Estimates for ideal, clean interfaces

Al(100)/Mo3Te4(11-20) junction
functional: surrogate r2SCAN+rVV10
separation work: 0.72 J m-2

HoTe(100)/Ta2B(211) junction
functional: surrogate r2SCAN+rVV10
separation work: 2.21 J m-2

CuS2(100)/Ge(100) junction
functional: surrogate r2SCAN+rVV10
remark: this method failed a lab check: work of separation
separation work: 1.08 J m-2

Rh(100)/ZnAs2(100) junction
functional: surrogate r2SCAN+rVV10
remark: this method failed a lab check: work of separation
separation work: 2.33 J m-2